Machine-learning estimates, not calculations

ML-r2SCAN+rVV10 predicts that rhombohedral Bi3Se4 (0001) on a L12 NbRh3 (110) substrate has a work of separation of 2.77 J/m².
ML-r2SCAN+rVV10 predicts that P4/mmm CuAu(101) on Cmcm SnSe(111) (remark: this method failed a lab check: work of separation) has a work of separation of 1.17 J/m².
ML-r2SCAN+rVV10 predicts that hexagonal yttrium diboride (11-20) on a WC-type zirconium monotelluride (10-10) substrate has a work of separation of 1.23 J/m².
ML-r2SCAN+rVV10 predicts that Pm-3m RbCaF3(100) on P3121 Te(10-10) has a work of separation of 0.25 J/m².
ML-r2SCAN+rVV10 predicts that rhombohedral PdCoO2 (01-12) on an anti-ThCr2Si2-type Gd2BiO2 (103) substrate has a work of separation of 1.9 J/m².
ML-r2SCAN+rVV10 gives tetragonal Cu2ZnSiTe4 (110) on a cubic barium stannate (100) substrate a work of separation of 0.77 J/m².
ML-r2SCAN+rVV10 gives P63/mmc Be(10-11) on F-43m SiC(110) (remark: this method failed a lab check: work of separation) a work of separation of 3.01 J/m².
ML-r2SCAN+rVV10 predicts that Td-WTe2 (001) on a tetragonal gold(I) iodide (001) substrate (remark: this method failed a lab check: work of separation) has a work of separation of 0.22 J/m².
ML-r2SCAN+rVV10 gives bcc tungsten (100) on a cubic LaCd (100) substrate a work of separation of 2.83 J/m².
ML-r2SCAN+rVV10 gives I4/mcm TiSb2(110) on P41212 Ti5Si4(001) a work of separation of 2.52 J/m².
ML-r2SCAN+rVV10 gives cubic scandium antimonide (100) on a hexagonal manganese arsenide (10-10) substrate a work of separation of 0.95 J/m².
ML-r2SCAN+rVV10 predicts that hexagonal niobium gallium carbide (0001) on a C15 ScNi2 (111) substrate has a work of separation of 4.79 J/m².
ML-r2SCAN+rVV10 predicts that rhombohedral zinc metagermanate (0001) on a columbite magnesium niobate (100) substrate has a work of separation of 1.61 J/m².
ML-r2SCAN+rVV10 gives Sn(100) on Ti-ended Ti2SnC(0001) (211 MAX structure) (remark: this method has passed no lab check, and failed one on pairs that react) a work of separation of 3.44 J/m².
ML-r2SCAN+rVV10 gives bcc tungsten (110) on a cubic carbon (100) substrate (remark: this method failed a lab check: work of separation) a work of separation of 5.3 J/m².
ML-r2SCAN+rVV10 predicts that P63/mmc VP(10-10) on Fm-3m Au(100) has a work of separation of 2.2 J/m².
ML-r2SCAN+rVV10 gives fcc palladium (110) on a C-type praseodymium(III) oxide (110) substrate (remark: this method failed a lab check: work of separation) a work of separation of 2.04 J/m².
ML-r2SCAN+rVV10 gives Pmmn Cu3Al(001) on Pm-3m LaPb3(110) a work of separation of 1.82 J/m².
ML-r2SCAN+rVV10 gives hexagonal SrCuAs (0001) on a trigonal MgO2H2 (0001) substrate a work of separation of 0.78 J/m².
ML-r2SCAN+rVV10 gives orthorhombic barium metaplumbate (100) on a brownmillerite-type dicalcium aluminate (010) substrate a work of separation of 1.79 J/m².
ML-r2SCAN+rVV10 gives rhombohedral CaPdF6 (01-12) on an antifluorite lithium oxide (111) substrate a work of separation of 0.89 J/m².
ML-r2SCAN+rVV10 gives rhombohedral magnesium titanate (10-14) on a cubic rubidium iodide (110) substrate a work of separation of 0.59 J/m².
ML-r2SCAN+rVV10 gives cubic PtSn2 (111) on a C15 HfMo2 (111) substrate a work of separation of 3.3 J/m².
ML-r2SCAN+rVV10 gives hexagonal zinc (0001) on a CsCl-type HoHg (111) substrate a work of separation of 2.05 J/m².